amorphous Al53Si47 oxynitride with 18% N / ML-r2SCAN (remark: a learned potential made the glass) / formation energy E_f -2.63 eV atom⁻¹
AlSb0.5625As0.4375/Al0.5In0.5As interface, (001) orientation, at the in-plane lattice constant of InP / ML-HSE06+SOC (remark: this method failed a lab check) / valence band lineup (AlAs0.4375Sb0.5625 measured from In0.5Al0.5As) 0.34 eV
a-Co41Mg33H26 (2.037 g/cc) / ML-r2SCAN (remark: a learned potential made the glass) / ε_s 12.8
Fm-3m NaI(100) on F-43m SiC(111)B / ML-r2SCAN+rVV10 with HSE06 band edges / valence band lineup (NaI measured from SiC) -1.17 eV
monoclinic Ba4CaZnSe9 (C2/c), missing Zn atom / ML-r2SCAN+rVV10 with HSE06 band edges (remark: further charges may be stable) / ε(0/-) − E_v 0.87 eV
Ba80Sb20 metallic glass / ML-r2SCAN+rVV10 (remark: a learned potential made the glass) / elastic modulus 19.1 GPa
monoclinic NaCa2ReO6 (P2_1/c) / ML-r2SCAN / shear modulus of elasticity 52 GPa
RhTe2–SnS monolayer interface / ML-r2SCAN+rVV10 / W_ad (unrelaxed) 0.40 J/m2